# Machine-learning estimates for known or invented materials (not calculations)

ML-DFT-r2SCAN run on HfMn deposited on amorphous HfO2, with 4.5 interfacial O atoms per nm² (remark: a learned potential made the glass; this method failed a lab check) finished: effective work function = 3.64 eV
ML-DFT-r2SCAN run on OsRu deposited on amorphous Al2O3, with 4.5 interfacial O atoms per nm² (remark: a learned potential made the glass; this method failed a lab check) finished: effective work function = 5.35 eV
ML-DFT-r2SCAN run on crystalline Mo3TaC4 on amorphous Al2O3 with 4.5 O/nm² between them (remark: a learned potential made the glass; this method failed a lab check) finished: effective work function = 4.39 eV
ML-DFT-r2SCAN run on Zr3Ga on amorphous HfO2 (remark: a learned potential made the glass; this method failed a lab check) finished: effective work function = 3.51 eV
ML-DFT-r2SCAN run on BaMo deposited on amorphous Al2O3 (remark: a learned potential made the glass; this method failed a lab check) finished: effective work function = 3.28 eV
ML-DFT-r2SCAN run on Ni3Be deposited on amorphous ZrO2 (remark: a learned potential made the glass; this method failed a lab check) finished: effective work function = 4.33 eV
ML-DFT-r2SCAN run on ZnRh deposited on amorphous Al2O3 (remark: a learned potential made the glass; this method failed a lab check) finished: effective work function = 4.16 eV
ML-DFT-r2SCAN run on AlCa deposited on amorphous ZrO2, with 4.5 interfacial O atoms per nm² (remark: a learned potential made the glass; this method failed a lab check) finished: effective work function = 3.53 eV
ML-DFT-r2SCAN run on crystalline Ni3Al on amorphous ZrO2 (remark: a learned potential made the glass; this method failed a lab check) finished: effective work function = 4.25 eV
ML-DFT-r2SCAN run on Zr deposited on amorphous HfSiO4 (remark: a learned potential made the glass; this method failed a lab check) finished: effective work function = 3.91 eV
ML-DFT-r2SCAN run on crystalline RhNbN2 deposited on amorphous Al2O3 (remark: a learned potential made the glass; this method failed a lab check) finished: effective work function = 4.00 eV
ML-DFT-r2SCAN run on RePt on amorphous SiO2 (remark: a learned potential made the glass; this method failed a lab check) finished: effective work function = 4.77 eV
ML-DFT-r2SCAN run on Os3Lu deposited on amorphous Al2O3 (remark: a learned potential made the glass; this method failed a lab check) finished: effective work function = 3.74 eV
ML-DFT-r2SCAN run on crystalline NiAg on amorphous HfO2 (remark: a learned potential made the glass; this method failed a lab check) finished: effective work function = 4.40 eV
ML-DFT-r2SCAN run on AgIr on amorphous HfSiO4 (remark: a learned potential made the glass; this method failed a lab check) finished: effective work function = 4.25 eV
ML-DFT-r2SCAN run on TiOs deposited on amorphous HfSiO4 (remark: a learned potential made the glass; this method failed a lab check) finished: effective work function = 4.09 eV
ML-DFT-r2SCAN run on TlOs deposited on amorphous HfSiO4 (remark: a learned potential made the glass; this method failed a lab check) finished: effective work function = 4.09 eV
ML-DFT-r2SCAN run on Pt3Cu deposited on amorphous SiO2 (remark: a learned potential made the glass; this method failed a lab check) finished: effective work function = 4.94 eV
ML-DFT-r2SCAN run on crystalline W3MoN4 on amorphous SiO2 (remark: a learned potential made the glass; this method failed a lab check) finished: effective work function = 4.98 eV
ML-DFT-r2SCAN run on Co3Rh deposited on amorphous ZrO2, with 2 interfacial O atoms per nm² (remark: a learned potential made the glass; this method failed a lab check) finished: effective work function = 4.71 eV
ML-DFT-r2SCAN run on crystalline Zr3VN4 deposited on amorphous ZrO2 (remark: a learned potential made the glass; this method failed a lab check) finished: effective work function = 3.50 eV
ML-DFT-r2SCAN run on GaW deposited on amorphous SiO2 (remark: a learned potential made the glass; this method failed a lab check) finished: effective work function = 4.32 eV
ML-DFT-r2SCAN run on crystalline V3AlN4 deposited on amorphous ZrO2 (remark: a learned potential made the glass; this method failed a lab check) finished: effective work function = 3.71 eV
ML-DFT-r2SCAN run on largely disordered CaCr on amorphous ZrO2 (remark: a learned potential made the glass; this method failed a lab check) finished: effective work function = 3.52 eV